Predictions of a model fitted to DFT for possibly hypothetical materials (not first-principles results).

We ran ML-r2SCAN+rVV10 on 45.1ZrO2-32.9HfO2-15.9Ta2O5-6.1Al2O3 glass (mol%) (remark: a learned potential made the glass) and found that its elastic modulus is 128 GPa.